Estimated by a model fitted to DFT

Crystal & Space group & Case & Method & Remark & Result \\
\hline
fluorite CaF2 & - & Si_F-F_i pair & ML-HSE06 & shallow levels aren't counted & transition level above valence band (+4/+2) 3.83 eV \\
wurtzite GaN & - & Al_Ga-K_Ga pair & ML-HSE06 & shallow levels aren't counted & E(-1/-2) − E_VBM 1.39 eV \\
ZB InP & - & Ti on In's site next to interstitial Li & ML-HSE06 & - & equilibrium binding energy at mid-gap -0.32 eV \\
monoclinic Ga2O3 & - & I on O's site next to S on O's site & ML-estimated HSE06 & - & binding energy for I_O(+1) + S_O(+4) → I_O–S_O(+5) -0.73 eV \\
monoclinic ZrO2 & - & copper replacing a zirconium atom paired with silicon on the oxygen site & ML-estimated HSE06 & shallow levels aren't counted & ε(+1/0) − E_V 3.41 eV \\
bulk 2H-MoS2 & - & Al on Mo's site next to a vacancy of S & estimated HSE06 & shallow levels aren't counted & ε(-1/-2) referenced to the valence band edge 0.46 eV \\
rutile GeO2 & - & nearest-neighbour configuration of one Li atom in place of a host Ge atom and F at a site normally held by O & surrogate HSE06 & shallow levels aren't counted & +1/0 level, VBM-referenced 0.58 eV \\
diamond cubic Si & Fd-3m & first-neighbour pair formed by one Cu atom in an interstitial position and the Si_i defect & ML-estimated HSE06 & - & stabilization energy of the pair in Cu_i(+1) + Si_i(0) → Cu_i–Si_i(+1) 0.86 eV \\
diamond & - & S on the C site paired with a C vacancy in charge state -2 & ML-predicted HSE06 & - & migration enthalpy 7.83 eV \\
zinc-blende GaSb & - & boron substituting for gallium next to oxygen on the antimony site & ML-HSE06 & shallow levels aren't counted & E(-1/-3) − E_VBM 0.72 eV \\
germanium & - & B on Ge's site next to Ba on Ge's site & ML-estimated HSE06 & - & binding energy (positive if they attract) (B_Ge(-1) + Ba_Ge(0) → B_Ge–Ba_Ge(-1)) 0.74 eV \\
bromellite (BeO) & - & Cu replacing a Be atom next to In substituting for Be & estimated HSE06 & - & defect-pair binding energy for Cu_Be(0) + In_Be(+1) → Cu_Be–In_Be(+1) 0.1 eV \\